Rough figures, taken from calculations and perturbed at random.

With exchange and correlation described by approximate r2SCAN, the segregation energy from bulk In$_{0.5}$Al$_{0.5}$P for substitutional Ge on the Al, Ga or In site at the In$_{0.5}$Al$_{0.5}$P/In$_{0.5}$Ga$_{0.5}$P(001) heterointerface (0.78×10¹⁴/cm²) is -0.01 eV.
Approximate HSE06+SOC | ZnS0.375Se0.625/Al0.875Ga0.125P0.6875Sb0.3125 on Ge(110) (remark: this method failed a lab check: barrier for electrons) | conduction band offset (Al$_{0.875}$Ga$_{0.125}$P$_{0.6875}$Sb$_{0.3125}$ relative to ZnS$_{0.375}$Se$_{0.625}$) | about 0.15 eV
The approximate r2SCAN functional places the binding energy (positive if bound) for (C$_{Si}$–F$_{i}$)$^{1+}$ from C$_{Si}^{0}$ + F$_{i}^{1+}$ for C on Si's site next to interstitial F in alpha-quartz SiO2 (P3221) (remark: C_Si–F_i(+1) can rearrange into a lower defect; C_Si–F_i can rearrange into a lower defect; F_i(+1) can rearrange into a lower defect; F_i can rearrange into a lower defect) at about 1.92 eV.
For diffusion of La-site Fe via La vacancies in hexagonal La$_{2}$O$_{3}$ (q=-3, unpaired electrons: 5), the energy of the highest-lying transition state in which the impurity atom moves at the approximate HSE06 level of theory is about 1.07 eV.
Based on approximate HSE06, the transfer energy from bulk Si to bulk Si$_{0.75}$Ge$_{0.25}$ for an interfacial Te_Ge or Te_Si defect in the Si$_{0.75}$Ge$_{0.25}$/Si(110) heterostructure (1.19×10¹⁴/cm²) (remark: the alloy is an ordered stand-in) is estimated at -0.01 eV.
For a system consisting of Al on Ti's site next to Sc on Ti's site in tetragonal SrTiO3 (I4/mcm) (remark: sensitive to the host's soft mode; the perfect host can distort, which the reference lacks; the host may rearrange around Al_Ti–Sc_Ti(0)), the approximate HSE06 metastable (0/1-) charge transition level above the VBM is about 0.56 eV.
System: the Al$_{0.375}$Ga$_{0.625}$As$_{0.8125}$P$_{0.1875}$/Al$_{0.5625}$Ga$_{0.4375}$As$_{0.6875}$P$_{0.3125}$ interface, pseudomorphic on GaAs(001); functional: approximate HSE06+SOC; valence band offset (Al$_{0.375}$Ga$_{0.625}$As$_{0.8125}$P$_{0.1875}$ relative to Al$_{0.5625}$Ga$_{0.4375}$As$_{0.6875}$P$_{0.3125}$): 0.1 eV.
Method: approximate PBE0; property: (4+/2+) charge transition level above the VBM; structure: Zr on the Hf site complexed with S on the O site in monoclinic HfO$_{2}$ (#14); value: 1.56 eV.
In this work, the Schottky barrier Φ$_{n}$ for a Pd(100) contact on AgLaOS(102) (remark: this method failed a lab check: a barrier's change between two metals on one substrate) at the approximate r²SCAN+rVV10 with HSE06 band edges level is 1.1 eV.
